Calculated results with some random noise added

According to approximate HSE06, Sn at a site normally held by Hf with substitutional S on the O site as its nearest neighbour in monoclinic HfO2 (remark: S_O–Sn_Hf(+8) has rearranged away from the named sites; the host may rearrange around S_O–Sn_Hf(+8); S_O–Sn_Hf(+8) may not be converged; the host may rearrange around S_O–Sn_Hf(+6); S_O–Sn_Hf(+6) may not be converged; a level of S_O–Sn_Hf may be missing) has a ε(+8/+6) referenced to the valence band edge of -0.1 eV.

According to approximate HSE06, a complex of a Ca atom occupying an Al site and Zr replacing an Al atom in alpha-Al2O3 (space group R-3c) has a binding energy (positive if they attract) (between neutral defects) of 5.48 eV.

According to approximate HSE06, Si in place of one Zr atom paired with Ti substituting for Zr in monoclinic ZrO2 (space group P21/c) (remark: the host may rearrange around Si_Zr–Ti_Zr(+3); the host may rearrange around Ti_Zr(+2)) has a binding energy (positive if they attract) (Si_Zr(+1) + Ti_Zr(+2) → Si_Zr–Ti_Zr(+3)) of 0.22 eV.

According to approximate HSE06 hybrid DFT, a pair made of substitutional germanium on the silicon site and substitutional vanadium on the silicon site in 4H-SiC has an Eb for neutral defects (energy released on pairing) of -0.34 eV.

At the approximate HSE06 level, O on N's site next to interstitial H in wurtzite GaN shows a binding energy (positive if they attract) (O_N(+1) + H_i(+1) → O_N–H_i(+2)) of -0.55 eV.

At the approximate HSE06 level, a single Cr interstitial and Sn occupying one Si site on neighbouring sites in silicon shows a binding energy of the complex formed via Sn_Si(0) + Cr_i(+1) → Sn_Si–Cr_i(+1) of -0.01 eV.